In(101) on a LaOBr(001) substrate was studied in ML-r2SCAN+rVV10 with HSE06 band edges, where its electron barrier equals 1.23 eV.
RuAl(110) on a MgWO₄(010) substrate was studied in ML-r2SCAN+rVV10 with HSE06 band edges, where its electron barrier equals 0.68 eV.
Within ML-r2SCAN+rVV10 with HSE06 band edges, CuZn(110) on LaScO3(001) (orthorhombic perovskite structure) is found to have an electron barrier of 2.51 eV.
Cu₃Au(111) on a NaCl(001) substrate was studied in ML-r2SCAN+rVV10 with HSE06 band edges, where its electron barrier equals 3.18 eV.